{"formula": "Ca2AlNbO6", "sg": "No. 123", "xc": "ML-r2SCAN+U shifted to the HSE06 gap", "index of refraction at 589 nm": 2.10}
{"formula": "Y2CN2Cl4", "sg": "No. 11", "xc": "ML-r2SCAN shifted to the HSE06 gap", "index of refraction at 589 nm": 1.91}
{"formula": "LaBO3", "sg": "P-1", "xc": "ML-r2SCAN shifted to the HSE06 gap", "index of refraction at 589 nm": 1.82}
{"formula": "K2SnGaF8", "sg": "No. 65", "xc": "ML-r2SCAN shifted to the HSE06 gap", "index of refraction at 589 nm": 1.47}
{"formula": "TiRu2O7", "sg": "P21/c", "xc": "ML-r2SCAN+rVV10 shifted to the HSE06 gap", "index of refraction at 589 nm": 4.33}
{"formula": "CsK6Sr3AgO8", "sg": "P1", "xc": "ML-r2SCAN+rVV10 shifted to the HSE06 gap", "index of refraction at 589 nm": 2.07}
{"formula": "Ni2MnO6", "sg": "No. 2", "xc": "ML-r2SCAN+U+rVV10 shifted to the HSE06 gap", "index of refraction at 589 nm": 3.02}
{"formula": "Co2ZrO5", "sg": "No. 62", "xc": "ML-r2SCAN shifted to the HSE06 gap", "index of refraction at 589 nm": 2.65}
{"formula": "Sc4Ti3O12", "sg": "No. 2", "xc": "ML-r2SCAN shifted to the HSE06 gap", "index of refraction at 589 nm": 2.25}
{"formula": "LiRbZnSe2", "sg": "No. 119", "xc": "ML-r2SCAN shifted to the HSE06 gap", "index of refraction at 589 nm": 2.29}
{"formula": "RbY(CN2)2", "sg": "No. 19", "xc": "ML-r2SCAN shifted to the HSE06 gap", "index of refraction at 589 nm": 1.88}
{"formula": "SrCd4As2O10", "sg": "No. 36", "xc": "ML-r2SCAN+rVV10 shifted to the HSE06 gap", "index of refraction at 589 nm": 1.98}